Estimated by a model fitted to DFT

We ran ML-r2SCAN+rVV10 on a film of RuAl(110) on FeSi-type RhSi(001) (remark: this method has passed no lab check, and failed one on pairs that react) and found that its work of separation is 3.6 J/m². When a film of Co(0001) on WSi-terminated W5Si3-type W$_{5}$Si$_{3}$(110) is calculated with ML-r2SCAN+rVV10 (remark: this method has passed no lab check, and failed one on pairs that react), the work of separation is 4.6 J/m². When a Nb(110)/NdCd(111) junction is calculated with ML-r2SCAN+rVV10, the work of separation is 2.7 J/m². When a ScSi(010)/Cu$_{3}$Al(100) junction is calculated with ML-r2SCAN+rVV10, the work of separation is 2.3 J/m². We ran ML-r2SCAN+rVV10 on a K$_{2}$SiF$_{6}$(111)/MgI$_{2}$(0001) junction and found that its work of separation is 0.2 J/m². When P6222 NbGe2(0001) on R-3 BaSnF6(11-20) is calculated with ML-r2SCAN+rVV10 (remark: this method failed a lab check: work of separation), the work of separation is 0.9 J/m². When a V$_{3}$B$_{2}$(100)/VB(010) junction is calculated with ML-r2SCAN+rVV10, the work of separation is 6.8 J/m². When R-3 CaSnO3(0001) on Fd-3m Si(110) is calculated with ML-r2SCAN+rVV10, the work of separation is 0.4 J/m². We ran ML-r2SCAN+rVV10 on a Nb$_{3}$Au(100)/ZnGa$_{2}$S$_{4}$(100) junction (remark: this method failed a lab check: work of separation) and found that its work of separation is 2.4 J/m². We ran ML-r2SCAN+rVV10 on a Rb$_{2}$SnCl$_{6}$(111)/RbYS$_{2}$(0001) junction and found that its work of separation is 0.2 J/m². We ran ML-r2SCAN+rVV10 on I41/amd ThCl4(001) on Fm-3m Xe(100) and found that its work of separation is 0.1 J/m². When a TiAlN$_{2}$(001) [rock salt (100)]/CdSnP$_{2}$(110) junction is calculated with ML-r2SCAN+rVV10 (remark: this method failed a lab check: work of separation), the work of separation is 1.7 J/m². We ran ML-r2SCAN+rVV10 on an Ag(111)/KPrO$_{2}$(0001) junction (remark: this method failed a lab check: work of separation) and found that its work of separation is 0.4 J/m². We ran ML-r2SCAN+rVV10 on Pnma PtSi(011) on I-42d CuAlSe2(103) (remark: this method failed a lab check: work of separation) and found that its work of separation is 1.3 J/m². When a TiB(101)/Ti$_{2}$AlN(0001) junction is calculated with ML-r2SCAN+rVV10, the work of separation is 4.8 J/m². We ran ML-r2SCAN+rVV10 on a ZrS(001)/ZnGa$_{2}$S$_{4}$(100) junction (remark: this method failed a lab check: work of separation) and found that its work of separation is 0.8 J/m².